Surrogate-model predictions

Formula; Theory; Remark; Result
P-6m2 MoP(0001)/Cmcm InVO4(010) interface; ML-r2SCAN+rVV10; this method failed a lab check: work of separation; work of separation per unit area 2.68 J m-2
Rh(111) on Mo2C(111) (ζ-Fe2N structure); ML-r2SCAN+rVV10; this method has passed no lab check, and failed one on pairs that react; interface separation energy 4.14 J m-2